# Approximate values from a learned model

When monoclinic Hg6H14S2N2O2Pt (Pc) is calculated with ML-r²SCAN+rVV10, the energy of formation is -0.35 eV per atom.